Estimated by a model fitted to DFT

At the ML-r2SCAN+rVV10 level, tetragonal Hf5Te4(110)/cubic ScPdSb(110) (remark: this method failed a lab check: work of separation) shows an ideal work of separation of 1.26 J/m².

At the ML-r2SCAN+rVV10 level, trigonal Li2CeP2(10-11)/tetragonal BaMoO4(001) shows an ideal work of separation of 0.59 J/m².

At the ML-r2SCAN+rVV10 level, orthorhombic ZrPtGe(101)/cubic YPt3(111) shows an ideal work of separation of 3.4 J/m².

According to ML-r2SCAN+rVV10, cubic BeTe(100)/tetragonal CdSnP2(100) has an ideal work of separation of 0.8 J/m².

According to ML-r2SCAN+rVV10, cubic YB12(110)/tetragonal Cu2ZnSnS4(001) (remark: this method failed a lab check: work of separation) has an ideal work of separation of 1.99 J/m².

At the ML-r2SCAN+rVV10 level, orthorhombic NiSb2(010)/tetragonal ZnF2(100) (remark: this method failed a lab check: work of separation) shows an ideal work of separation of 0.32 J/m².

According to ML-r2SCAN+rVV10, P-421c Pd4S(110) on Cmc21 Zn2PN3(100) (remark: this method failed a lab check: work of separation) has an ideal work of separation of 1.93 J/m².

At the ML-r2SCAN+rVV10 level, Hf(0001) on W-ended WC(0001) (tungsten carbide structure) (remark: this method has passed no lab check, and failed one on pairs that react) shows an ideal work of separation of 4.66 J/m².

According to ML-r2SCAN+rVV10, Ce(111) on orthorhombic perovskite-structured LaInO3(100) (remark: this method failed a lab check: a work of adhesion's change between two substrates) has an ideal work of separation of 3.04 J/m².

According to ML-r2SCAN+rVV10, P-3m1 Pr2O2S(0001) on I4/mmm Bi2O2Te(101) has an ideal work of separation of 0.57 J/m².

According to ML-r2SCAN+rVV10, tetragonal FePt(100)/tetragonal Nb3Si2(100) has an ideal work of separation of 4.35 J/m².

At the ML-r2SCAN+rVV10 level, P6222 NbSi2(10-11) on Fm-3m KI(100) (remark: this method failed a lab check: work of separation) shows an ideal work of separation of 0.35 J/m².

According to ML-r2SCAN+rVV10, P42/mnm MoO2(001) on Pm-3m HfIr3(100) has an ideal work of separation of 2.99 J/m².

At the ML-r2SCAN+rVV10 level, TiN(001) on Ta-ended aluminium diboride-structured TaB2(0001) (remark: this method has passed no lab check, and failed one on pairs that react) shows an ideal work of separation of 2.78 J/m².

According to ML-r2SCAN+rVV10, Pnma PtGe(001) on P63/mmc Hf(10-10) has an ideal work of separation of 3.88 J/m².

At the ML-r2SCAN+rVV10 level, TiAl(101) on α-MoB-structured WB(112) (remark: this method has passed no lab check, and failed one on pairs that react) shows an ideal work of separation of 4.24 J/m².